| formula | symmetry | case | functional | surface energy [J/m2] |
|---|---|---|---|---|
| Y5Se6S2 | R-3m | (02-21) surface | ML-r2SCAN+rVV10 | 0.51 |